Machine-learning estimates, not calculations

When Ti interstitial migration in bixbyite yttria (singly positive) is calculated with estimated DFT-r2SCAN, the migration barrier is 1.92 eV.
When In on Hf's site next to N on O's site in HfSiO4 [I41/amd] is calculated with ML-estimated DFT-HSE06, the E_b for (In_Hf–N_O)^{0} formed from In_Hf^{-} + N_O^{+} (positive means attraction) is 0.69 eV.
We ran ML-predicted DFT-HSE06 on Ca on Zr's site next to W on Zr's site in monoclinic ZrO2 [P21/c] and found that its E_b for neutral defects (positive means attraction) is 5 eV.
We ran ML-predicted DFT-HSE06 on an Al-on-Ti substitution paired with a Mo-on-Sr substitution in tetragonal STO and found that its E_b for Fermi level at the host's own trapped hole's level (positive means attraction) is 0.22 eV.
We ran estimated DFT-HSE06 on a F-on-O substitution paired with interstitial Mn in rutile tin dioxide and found that its E_b for Fermi level in the middle of the gap (positive means attraction) is -0.7 eV.
We ran ML-DFT-HSE06 on a F-on-As substitution paired with a Si-on-As substitution in cubic boron arsenide (remark: shallow levels aren't counted) and found that its (-/2-) CTL above the VBM is 1.8 eV.
We ran ML-estimated DFT-HSE06 on a Ni-on-Al substitution paired with an Al monovacancy in zinc-blende aluminum arsenide and found that its E_b for (Ni_Al–V_Al)^{+} formed from Ni_Al^{+} + V_Al^{0} (positive means attraction) is 0.46 eV.
When an Al-on-Mo substitution paired with a P-on-S substitution in molybdenite (molybdenum disulphide) [P6_3/mmc, #194] is calculated with surrogate DFT-HSE06, the E_b for (Al_Mo–P_S)^{0} formed from Al_Mo^{-} + P_S^{-} + 2 h⁺ (positive means attraction) is 0.5 eV.
When a Ga-on-Zn antisite defect paired with a S-on-O substitution in InGaZnO4 (IGZO) [P2/m, #10] (ordered alloy structure) is calculated with ML-estimated DFT-HSE06 (remark: shallow levels aren't counted), the (5+/3+) CTL below the CBM is 2.88 eV.
When Y on Al's site next to Zr on Al's site in alpha-Al2O3 [R-3c] is calculated with ML-DFT-HSE06, the E_b for (Y_Al–Zr_Al)^{2+} formed from Y_Al^{+} + Zr_Al^{+} (positive means attraction) is -0.09 eV.
When a Sn-on-Si substitution paired with a Si monovacancy in 4H-silicon carbide [P6_3mc, #186] is calculated with surrogate DFT-HSE06, the E_b for (Sn_Si–V_Si)^{2-} formed from Sn_Si^{0} + V_Si^{2-} (positive means attraction) is 0.25 eV.
We ran estimated DFT-HSE06 on a C-on-Hf substitution paired with interstitial vanadium in monoclinic hafnia [P2_1/c, #14] and found that its E_b for (C_Hf–vanadium_i)^{0} formed from C_Hf^{0} + vanadium_i^{0} (positive means attraction) is 2.69 eV.
When a Sc-on-La substitution paired with a Ti-on-La substitution in hexagonal lanthana [P-3m1, #164] is calculated with ML-predicted DFT-HSE06 (remark: shallow levels aren't counted), the (0/-) CTL below the CBM is 0.88 eV.
When a F-on-O substitution paired with a Se-on-O substitution in anatase titanium dioxide [I4_1/amd, #141] is calculated with ML-estimated DFT-HSE06 (remark: shallow levels aren't counted), the (5+/3+) CTL above the VBM is 1.5 eV.
We ran surrogate DFT-HSE06 on interstitial C paired with interstitial H in HfZrO4 (HZO) [Pc, #7] (ordered alloy structure) and found that its E_b for (C_i–H_i)^{5+} formed from C_i^{4+} + H_i^{+} (positive means attraction) is -0.3 eV.
We ran estimated DFT-HSE06 on As interstitial migration in zircon-type ZrSiO4 (net charge 0) and found that its migration barrier is 0.54 eV.
We ran surrogate DFT-HSE06 on vanadium interstitial migration in zinc-blende gallium arsenide (singly positive) and found that its migration barrier is 1.06 eV.
When a Ti-on-Be substitution paired with interstitial Na in α-beryllium oxide is calculated with ML-DFT-HSE06 (remark: shallow levels aren't counted), the (2+/+) CTL above the VBM is 4.52 eV.
We ran ML-DFT-HSE06 on Ag on Si's site next to Zn on Si's site in diamond cubic Si [Fd-3m] and found that its E_b for (Ag_Si–Zn_Si)^{-} formed from Ag_Si^{0} + Zn_Si^{-} (positive means attraction) is 1.69 eV.
When a Te-on-O substitution paired with interstitial H in beta-gallium(III) oxide [C2/m, #12] is calculated with ML-DFT-HSE06, the E_b for neutral defects (positive means attraction) is 0.13 eV.
When Be interstitial migration in diamond-cubic carbon (doubly positive) is calculated with ML-DFT-r2SCAN, the migration barrier is 1.59 eV.
When interstitial Fe paired with interstitial N in cubic zinc selenide is calculated with ML-DFT-HSE06, the E_b for (Fe_i–N_i)^{-} formed from Fe_i^{0} + N_i^{-} (positive means attraction) is 0.53 eV.
When an In monovacancy paired with interstitial Mn in CuAu-I ordered InGaAs2 (ordered alloy structure) is calculated with estimated DFT-HSE06 (remark: shallow levels aren't counted), the acceptor ionization energy (0/-) is 0.49 eV.
We ran surrogate DFT-HSE06 on an As-on-N substitution paired with an O-on-N substitution in h-boron nitride [P6_3/mmc, #194] and found that its E_b for (As_N–O_N)^{0} formed from As_N^{0} + O_N^{0} (positive means attraction) is 0.98 eV.